Provenance: each value below was estimated by a machine-learned model emulating the named method, and none was calculated or measured. Some random noise has been added.

The estimated HSE06 result for the incremental interstitial binding energy of interstitial Pd held at a cluster of two Mg substituted next to a vacancy in Ge (remark: all defects neutral) is 1.8 eV.
Property: work of adhesion (energy per area to part the interface into relaxed surfaces, leaving the impurity where the energy is lower); system: the CuAu(101)/Co2Si-type Ni2Si(210) junction incorporating C at an areal density of 6.4 nm^-2 (remark: this method has passed no lab check, and failed one on pairs that react); estimated r2SCAN+rVV10 value: about 2.4 J/m2.
What does estimated HSE06 give for the pair binding energy (energy of the isolated neutral defects minus that of the neutral pair) of one Al atom in an interstitial position and interstitial Zn side by side in SiGe, ordered as zinc blende (the real alloy is random)? about 0.8 eV.
For O at an interstitial site bound to a vacant site bordered by one Ga in substitutional positions in germanium, estimated HSE06 gives the interstitial detachment energy (cost of moving the added interstitial far from the cluster, all species neutral) as 2.0 eV.
Going by estimated HSE06, the pair binding energy (energy of the isolated neutral defects minus that of the neutral pair) for the 1NN complex of a single Re atom replacing Si with a single La atom replacing Si in silicon should be about 2.7 eV.
According to estimated r2SCAN, the segregation energy per atom (most stable interface position minus a position inside the semiconductor) for amorphous ScTaO4 on Si(001) with Co at an interstitial site at the interface (remark: an idealized interface; a learned potential made the glass) equals -0.2 eV.
The estimated HSE06 number for the pairing energy (isolated neutral defects minus neutral pair, positive if bound) of the Nb-on-Ge substitution and substitutional La on neighbouring sites in Ge is 2.74 eV.
For Mg substituting for Si paired with W on the Si sublattice at nearest-neighbour distance in silicon, the pairing energy (isolated neutral defects minus neutral pair, positive if bound) at the estimated HSE06 level of theory is 1.4 eV.
The estimated r2SCAN+rVV10 result for the work of adhesion (energy per area to part the interface into relaxed surfaces, leaving the impurity where the energy is lower) of In(101) deposited over an amount of S equivalent to 1.33 ML on Si2N2O(010) (sinoite structure) (remark: this method failed its lab check) is about 0.9 J/m².
We report the estimated r2SCAN relaxed separation energy per unit area for the Pd(111)/ZrO2(111) (baddeleyite structure) interface with Mn impurities at 1.2e15 cm⁻² (remark: not checked against measurements) as 1.7 J/m².
The estimated HSE06 result for the neutral-pair binding energy of Ru at an interstitial site directly beside an interstitial Ti atom in bixbyite Y2O3 is 2.4 eV.
With the estimated HSE06 functional, the binding energy (drop in energy from two distant neutral defects to one neutral pair) for the first-neighbour pair formed by the Mn_Zn substitutional defect and an empty S lattice site in zinc-blende ZnS works out to about 0.8 eV.
If estimated r2SCAN is used for substitutional N where Tm meets SiGe(001) (remark: an idealized interface), the resulting interfacial dopant segregation energy is -3.8 eV.
We report the estimated r2SCAN relaxed work of separation (impurity left on the energetically preferred surface) for the Ba(110)/TiC(110) (rock salt structure) stack with N at an areal density of 1.9 nm^-2 between the layers (remark: not checked against measurements) as 2.0 J/m2.
Using estimated r2SCAN, we find that the relaxed adhesion energy (work per area to split the interface, minimized over which surface keeps the impurity) for tetragonal zirconia-type ZrO2(101) coated with Pd(111), with 4.4 C atoms per square nanometre at the boundary (remark: not checked against measurements) is 0.77 J/m2.
The predicted segregation energy for one S atom in an interstitial position sitting between the amorphous Sc0.6La0.4O1.5 film and the Si(001) surface (remark: an idealized interface; a learned potential made the glass), using estimated r2SCAN, is -2.0 eV.
